Surrogate-model predictions

| Formula | Functional | Remark | Interfacial work of separation [J m-2] |
|---|---|---|---|
| tetragonal germanium dioxide (100)/tetragonal copper indium diselenide (101) junction | ML-estimated r2SCAN+rVV10 | - | 0.3 |
| tetragonal tellurium dioxide (110)/monoclinic zinc pyrovanadate (110) junction | ML-estimated r2SCAN+rVV10 | - | 0.8 |
| P63/mmc Os(0001) on P213 OsSi(100) | ML-estimated r2SCAN+rVV10 | this method failed a lab check: work of separation | 5.1 |
| tetragonal TiAlN₂(001) [rock salt (100)]/tetragonal barium titanate (100) junction | ML-estimated r2SCAN+rVV10 | this method failed a lab check: work of separation | 3.8 |